Learned estimates of DFT results for known or invented materials

* Si$_{0.53}$Ca$_{0.23}$Zr$_{0.19}$Y$_{0.05}$O$_{1.335}$N$_{0.273}$ glass: ML-r2SCAN (remark: a learned potential made the glass) total dielectric constant (electronic + ionic) 10.7
* Li$_3$InAs$_2$ in P4$_2$/nmc, (100) surface: ML-r2SCAN IP 4.00 eV
* Ho$_5$Ge$_{12}$Te$_5$ in Cmcm, interstitial Ge (Ge$_{\mathrm{i}}$) diffusion, path: the easiest: ML-r2SCAN on a learned potential's paths migration energy 0.45 eV
* AgSbIn$_4$ in Cmcm, (001) surface: ML-r2SCAN WF 4.14 eV
* Ba2Ga7O18 in P-1, (111) surface, from the bulk band edges: ML-r2SCAN IP 5.73 eV
* CaLa$_{31}$ in Pm$\bar{3}$m, (211) surface: ML-r2SCAN WF 2.89 eV
* LiMn$_2$Ga in Fm$\bar{3}$m: ML-r2SCAN bulk modulus B 71 GPa
* C$_{36}$H$_{34}$N$_4$O$_4$ in P$\bar{1}$: an ML model of an optimally tuned hybrid with spin-orbit coupling predicted VBM–CBM gap 4.25 eV
* amorphous Bi42Zr29Ni29 oxide: ML-r2SCAN with HSE06's shift (remark: a learned potential made the glass; this method failed a lab check) predicted Tauc gap energy E$_T$ 3.45 eV
* Ca4Eu2Cu2O9 in P-4n2: ML-r2SCAN effective mass of holes 1.73 m0
* ZrFe$_3$Co$_{13}$Ni$_9$ in Cmme: ML-r2SCAN average linear thermal expansivity at T = 300 K 11.0 ppm/K
* amorphous Si42Al32Y26 oxide: ML-r2SCAN (remark: a learned potential made the glass) energy of formation -3.22 eV per atom